Task: estimate the ML-r2SCAN result for Sc<sub>2</sub>RhZn in Pmma, No. 51.
Answer: bare plasma frequency ω<sub>pl</sub> 4.28 eV

Task: estimate the ML-r2SCAN result for Zr3In4Zn in Aea2.
Answer: bare plasma frequency ω<sub>pl</sub> 3.05 eV

Task: estimate the ML-r2SCAN result for Sm<sub>2</sub>Re<sub>3</sub>Si<sub>5</sub> in P4/mnc, No. 128.
Answer: bare plasma frequency ω<sub>pl</sub> 1.85 eV

Task: estimate the ML-r2SCAN result for Cr<sub>2</sub>CoAl<sub>3</sub> in P6<sub>3</sub>/mmc, No. 194.
Answer: bare plasma frequency ω<sub>pl</sub> 2.21 eV

Task: estimate the ML-r2SCAN result for La2Sm2Ge2Te in I4.
Answer: bare plasma frequency ω<sub>pl</sub> 2.46 eV

Q: What does ML-r2SCAN give for PdAgPGa in F-43m, No. 216?
A: The bare plasma frequency ω<sub>pl</sub> is 5.93 eV.

Task: estimate the ML-r2SCAN result for Ru2GaAl in P4/mmm.
Answer: bare plasma frequency ω<sub>pl</sub> 7.30 eV

Task: estimate the ML-r2SCAN result for Ba<sub>3</sub>Ti<sub>3</sub>Zn<sub>7</sub>P<sub>3</sub>Pt<sub>3</sub> in I4mm, No. 107.
Answer: bare plasma frequency ω<sub>pl</sub> 2.51 eV